Machine-learning estimates, not calculations

surrogate r2SCAN+rVV10 predicts that I4/mmm Bi2O2Te(112) on Ibam Ba2ZnBi2(011) has an ideal work of separation (W_sep) of 0.95 J/m².

surrogate r2SCAN+rVV10 predicts that orthorhombic V₆Si₅(010) with a hexagonal ScB₂(10-11) overlayer has an ideal work of separation (W_sep) of 3.71 J/m².

surrogate r2SCAN+rVV10 gives orthorhombic Y₃Ge₅(010) with a rhombohedral Bi₃Se₄(0001) overlayer an ideal work of separation (W_sep) of 1.33 J/m².

surrogate r2SCAN+rVV10 gives Fm-3m Pt(110) on P63/mmc WSe2(0001) (remark: this method failed a lab check: work of separation) an ideal work of separation (W_sep) of 1.49 J/m².

surrogate r2SCAN+rVV10 predicts that Pm-3m MgAu(110) on Cmcm ZrSi2(010) has an ideal work of separation (W_sep) of 2.2 J/m².

surrogate r2SCAN+rVV10 predicts that R-3m RbPrSe2(10-14) on Pnma PbCl2(100) has an ideal work of separation (W_sep) of 0.57 J/m².

surrogate r2SCAN+rVV10 gives rhombohedral Sr₂NI(0001) with an orthorhombic KAuO₂(001) overlayer an ideal work of separation (W_sep) of 0.22 J/m².

surrogate r2SCAN+rVV10 gives Ce(001) on Sc2Si2O7(110) (thortveitite structure) (remark: this method failed a lab check: a work of adhesion's change between two substrates) a separation work of 1.3 J/m².

surrogate r2SCAN+rVV10 predicts that tetragonal BaMoO₄(101) with a fcc Rh(100) overlayer (remark: this method failed a lab check: work of separation) has an ideal work of separation (W_sep) of 0.88 J/m².

surrogate r2SCAN+rVV10 gives cubic CsPbBr₃(100) with an orthorhombic BaTiO₃(100) overlayer an ideal work of separation (W_sep) of 1.06 J/m².

surrogate r2SCAN+rVV10 predicts that I-4 Ni3P(110) on I-42d ZnSnSb2(110) (remark: this method failed a lab check: work of separation) has an ideal work of separation (W_sep) of 1.47 J/m².

surrogate r2SCAN+rVV10 predicts that hexagonal MnSb(10-10) with a hexagonal BaAg₅(0001) overlayer has an ideal work of separation (W_sep) of 1.34 J/m².

surrogate r2SCAN+rVV10 predicts that L12 ThRh₃(100) with a fcc Al(100) overlayer has an ideal work of separation (W_sep) of 6.36 J/m².

surrogate r2SCAN+rVV10 predicts that Fm-3m Ag(111) on R32 Ni3S2(10-11) has an ideal work of separation (W_sep) of 1.4 J/m².

surrogate r2SCAN+rVV10 gives cubic MgAl₂O₄(100) with a cubic GeTe(110) overlayer an ideal work of separation (W_sep) of 0.73 J/m².

surrogate r2SCAN+rVV10 gives monoclinic LaNbO₄(110) with a cubic VH₂(110) overlayer (remark: this method failed a lab check: work of separation) an ideal work of separation (W_sep) of 1.14 J/m².